Within ML-r2SCAN with HSE06 band edges, Pr_{Sr} in lithium strontium phosphide Li4SrP2 (space group R-3m, #166) (under the most favorable growth conditions for the defect) (remark: further charges may be stable) is found to have a formation energy at the VBM for charge state 0 of 0.47 eV.